{"formula": "La2WO6", "sg": "C2/m", "case": "(1 1 0) facet", "xc": "ML-r²SCAN", "E_surf [J m⁻²]": 0.8}